Learned estimates of DFT results for materials that may not exist (not calculations)

Q: What does ML-r²SCAN give for Cu2BaS3 (I4/mmm, No. 139)?
A: The lattice vibrational free energy at 50 K is 30.1 meV atom⁻¹.

Q: What does ML-r²SCAN give for Ce3ScNb2P24Ru4 (P6/mmm, No. 191)?
A: The Re(ε) at 633 nm is 14.0.

Q: What does ML-r²SCAN give for Li3Cd3Te2P3O18 (C2/m)?
A: The modulus of elasticity is 89 GPa.

Task: estimate the ML-r²SCAN with HSE06 band edges result for Te on I's site in NH4In4IBr4 (P-4) (in the growth that favours it most) (remark: further charges may be stable).
Answer: formation energy E_f of the defect with charge +2 for a Fermi level at the top of the valence band 0.08 eV

Task: estimate the ML-r²SCAN+rVV10 result for Sn3GeTe4 (I-43m, No. 217).
Answer: stiffness coefficient c44 20.4 GPa

Task: estimate the ML-r²SCAN result for Tl2F3 (C2/c).
Answer: highest LO phonon frequency at Γ 408 cm-1

Task: estimate the ML-r²SCAN+U result for SrGd2Ta3NbO12 (P-1, No. 2).
Answer: modulus of elasticity 192 GPa

Task: estimate the ML-r²SCAN result for La3Si2O8Br (C2/c, No. 15).
Answer: stiffness coefficient c12 69 GPa